Compound & Method & Remark & Formation energy [eV/atom] \\
\hline
amorphous Hf63Zr19Si18 oxide & ML-r²SCAN+rVV10 & a learned potential made the glass & -3.57 \\